ML-r2SCAN predicts that Ca$_{5}$FeGa$_{8}$MgY$_{5}$ (Pmm2, orthorhombic) has a −Re(ε)/Im(ε) at a wavelength of 633 nm of 0.19. ML-r2SCAN predicts that MnNb$_{6}$Rh (I4/mmm, tetragonal) has a B/G of 3.09. ML-r²SCAN with spin–orbit coupling gives ordered Cs$_{0.4}$Rb$_{0.6}$I$_{0.5}$Br$_{0.3}$Cl$_{0.2}$ (R-3m, rhombohedral) a r2SCAN+SOC band gap of 4.36 eV. ML-r²SCAN shifted to the HSE06 gap predicts that AgHfKS$_{3}$Se$_{2}$Th (P-1, triclinic) has a RI (long-wavelength limit) of 2.54. ML-HSE06 with spin–orbit coupling predicts that Si$_{1-x}$Ge$_{x}$ (x = 0.875)/Si$_{1-x}$Ge$_{x}$ (x = 0.96875) (substrate: GaAs(001)) has a predicted band gap of Si$_{0.03125}$Ge$_{0.96875}$ of 0.72 eV. ML-r²SCAN+rVV10 gives tetragonal CuGaTe$_{2}$(110) covered by tetragonal ZrO$_{2}$(100) a shortest film–substrate distance of 1.82 Å. ML-r²SCAN with spin–orbit coupling gives AcInSeS2 (P21/m) a spin-splitting energy ΔE (VB) of 0.00 meV. ML-r²SCAN+rVV10 predicts that InMo$_{2}$S$_{4}$ (R-3m, rhombohedral) has a magnetization M of 0.000 μ_B/atom. ML-r2SCAN predicts that Mo$_{20}$TiV$_{3}$ (Cmmm, orthorhombic) has a −Re(ε)/Im(ε) at a wavelength of 633 nm of 0.05. ML-r2SCAN predicts that AgMg$_{2}$ (I4/mmm, tetragonal) has a wavelength of the reflectance dip of 646 nm. ML-r2SCAN predicts that Ga$_{2}$O$_{7}$Sn$_{2}$ (Imm2, orthorhombic) has a c-axis hole effective mass of 4.6 m_0. ML-r²SCAN with spin–orbit coupling gives Cs$_{3}$Mg$_{2}$O$_{6}$Pa (P-3m1, trigonal) a CB spin splitting of 0.0 meV. ML-r2SCAN predicts that CoFeGa$_{2}$Hf$_{4}$ (P4/mmm, tetragonal) has an imaginary dielectric function ε$_{2}$ (interband only) at 0.5 eV of 47. ML-r²SCAN+rVV10 predicts that BC$_{7}$Sc$_{16}$ (R-3m, rhombohedral) has a v$_{m}$ of 4.39 km/s. ML-r²SCAN with spin–orbit coupling gives Br$_{2}$ISbZn$_{3}$ (Pm, monoclinic) a spin-splitting energy ΔE (VB) of 0.21 meV. ML-r2SCAN gives BCdNaSe$_{3}$ (P-1, triclinic) a predicted minimum direct band gap of 2.31 eV. ML-r2SCAN predicts that Ag5AlF8 (I-4) has a splitting of the top two valence bands of 0.021 eV. ML-r2SCAN gives Ta5PtSn2 (P-4m2) a Young's modulus of 192 GPa. ML-HSE06 gives Ba$_{5}$CaO$_{3}$Se$_{3}$ (C2/m, monoclinic) a predicted E$_{g}$ (with SOC) of 2.89 eV. ML-r2SCAN predicts that Mg2AgAl (I4/mmm) has an opaque-surface solar absorptance α$_{sol}$ of 18.2 %. ML-r2SCAN predicts that O$_{6}$Pm$_{2}$W (C2/c, monoclinic) has an intensity of the strongest IR band of 1319 km/mol. ML-r2SCAN gives InAl3P4 (P-43m) a longitudinal speed of sound of 6.97 km/s. ML-r²SCAN+rVV10 gives AgMg(110) on C40-structured VSi$_{2}$(11−21) an interfacial spacing d of 2.16 Å. ML-r2SCAN gives Sr5InGe2 (I4/mcm) a square root of the mean-square Fermi velocity of 2.62 ×10⁵ m/s.